Estimated by a model fitted to DFT

At the estimated HSE06 level, I on N's site next to a vacancy of O in sinoite (Si2N2O) (remark: shallow levels aren't counted) shows a ε(0/-1) referenced to the valence band edge of 5.32 eV.
According to ML-estimated HSE06, Mn at an Al site paired with a Li atom at an interstitial site in wurtzite AlN (remark: shallow levels aren't counted) has a thermodynamic charge transition level (+3/+2) from the valence band of 0 eV.
According to surrogate HSE06, the S_O-V_Cu pair in cuprite Cu2O (remark: shallow levels aren't counted) has a location of ε(+1/0) above the valence band edge of 0.58 eV.
At the estimated HSE06 level, interstitial O next to interstitial N in monoclinic Ga2O3 (remark: shallow levels aren't counted) shows an energy of the +2/+1 transition above the valence band top of 1.18 eV.
According to surrogate HSE06, the In-on-Ti substitution immediately neighbouring a vacancy on the O sublattice in anatase TiO2 (remark: shallow levels aren't counted) has a +2/+1 level relative to the VBM of 0.63 eV.
At the ML-HSE06 level, Te on P's site next to interstitial C in zinc-blende GaP (remark: shallow levels aren't counted) shows a transition level for 0/-1 relative to the VBM of 1.25 eV.
According to surrogate HSE06, substitutional Mg on the Ce site directly beside P occupying one Ce site in ceria (CeO2) in Fm-3m (remark: shallow levels aren't counted) has a E(+3/+2) − E_VBM of 0.43 eV.
According to ML-HSE06, the Nb_Ga-Zn_Ga pair in zinc-blende GaSb (remark: shallow levels aren't counted) has a transition level above valence band (0/-1) of 0.05 eV.